These calculated values have been blurred a little, so none is exact

| Formula | Symmetry | Case | Functional | Remark | Result |
|---|---|---|---|---|---|
| alpha-Al2O3 | - | 1NN complex of a vacancy left by a missing Al atom with one Cl atom in place of a host O atom | approximate HSE06 | Cl_O–v_Al can rearrange into a lower defect; v_Al can rearrange into a lower defect | binding energy in the neutral charge state 9.38 eV |
| diamond cubic Si | Fd-3m | first-neighbour pair formed by the S-on-Si substitution and Te occupying one Si site | approximate HSE06 | - | binding energy of the complex formed via S_Si(0) + Te_Si(+1) → S_Si–Te_Si(+1) 1.79 eV |
| monoclinic HfO2 | - | F at an interstitial site in the first coordination shell of one S atom in place of a host O atom | approximate HSE06 | S_O–F_i(+6) can rearrange into a lower defect; S_O–F_i(+6) may not be converged; S_O–F_i can rearrange into a lower defect; the host may rearrange around S_O(+6); S_O(+6) may not be converged; the host may rearrange around F_i(0); F_i can rearrange into a lower defect | stabilization energy of the pair in S_O(+6) + F_i(0) → S_O–F_i(+6) 1.79 eV |
| bulk hexagonal BN | - | H_i-H_i complex | approximate HSE06 | - | binding energy for all-neutral constituents 4.58 eV |
| wurtzite GaN | - | In on Ga's site next to In on Ga's site | approximate HSE06 | - | binding energy of the neutral pair -0.2 eV |
| hafnon, HfSiO4 | - | Si_Hf-Ti_Hf pair | approximate HSE06 | the host may rearrange around Si_Hf–Ti_Hf(+2); the host may rearrange around Si_Hf(+2) | binding energy (positive if they attract) (Si_Hf(+2) + Ti_Hf(0) → Si_Hf–Ti_Hf(+2)) 0.37 eV |
| wurtzite AlN | - | C_N substitution next to Zr substituting for Al | approximate HSE06 | C_N–Zr_Al(+4) may not be converged | transition level for +4/+3 relative to the VBM 0.08 eV |
| zinc-blende GaAs | - | Be at a Ga site next to C on the As site | approximate HSE06 | - | binding energy, neutral complex from neutral partners -0.89 eV |
| 4H-SiC | P63mc | complex of B replacing a C atom and substitutional Mg on the Si sublattice | approximate HSE06 | B_C–Mg_Si can rearrange into a lower defect | -2/-3 thermodynamic level below the CBM 0.12 eV |
| Si3N4 | P63/m | +1 state of interstitial As atoms, β-phase | approximate HSE06 | - | activation energy for migration (along [0 0 1]) 0.21 eV |
| litharge-type SnO | - | C substituting O and migrating via a O vacancy [0] | approximate HSE06 | - | migration barrier (within the (0 0 1) plane) 1.2 eV |
| monoclinic ZrO2 | P21/c | one Ca atom in place of a host Zr atom and one Sr atom in place of a host Zr atom on neighbouring sites | approximate HSE06 | the host may rearrange around Ca_Zr–Sr_Zr(-2); the host may rearrange around Sr_Zr(0) | complex binding energy for total charge -2 1.11 eV |
| bixbyite In2O3 | - | F_i-F_i complex | approximate HSE06 | F_i–F_i can rearrange into a lower defect | ε(-1/-2) referenced to the valence band edge 1.58 eV |
| zinc-blende GaP | - | one Te atom in place of a host P atom adjacent to the V_P defect | approximate HSE06 | Te_P–v_P can rearrange into a lower defect | ε(+2/0) measured down from the conduction band edge 1.86 eV |
| bulk 2H-MoS2 | - | first-neighbour pair formed by a single N atom replacing S and interstitial H | approximate HSE06 | - | binding energy (positive if they attract) (N_S(-1) + H_i(+1) → N_S–H_i(0)) 3.03 eV |
| diamond (C) | - | O_C substitutional defect paired with the Be-on-C substitution at nearest-neighbour distance | approximate HSE06 | - | +1/0 thermodynamic level (from VBM) 0.53 eV |
| α-CaF2 | - | La replacing a Ca atom next to a F vacancy | approximate HSE06 | - | 0/-1 level, VBM-referenced 9.01 eV |
| zinc-blende GaSb | - | H_i interstitial beside a vacant gallium site | approximate HSE06 | - | pair binding energy at total charge -1 1.59 eV |
| HfZrO4 | Pc | nearest-neighbour pair of the C-on-O substitution and the La-on-Hf substitution, an ordered alloy | approximate HSE06 | - | binding energy (positive if they attract) (C_O(0) + La_Hf(-1) → C_O–La_Hf(-1)) 0.53 eV |
| Si2N2O | Cmc21 | As_N bound to a nearest-neighbour N vacancy in charge state +1, orthorhombic | approximate HSE06 | The program warned of excitonic_instability at the lowest form or on the highest hop, so an electronic state may not be the lowest; At the highest saddle the closed shell isn't the lowest electronic state | migration barrier (along [0 0 1]) 4.78 eV |
| La2O3 | P-3m1 | Cl migration by the interstitial mechanism, hexagonal, charge -1 | approximate r2SCAN | In r2SCAN a form with the displaced host atom further from the guest, or the host further rearranged, lies up to 0.4 eV below the lowest compact form | migration barrier (within the (0 0 1) plane) 1.09 eV |
| rutile SnO2 | - | nearest-neighbor pair of a vacancy on the O site and Ta on the Sn site | approximate HSE06 | - | pair binding energy for a Fermi level at the conduction band's bottom -0.4 eV |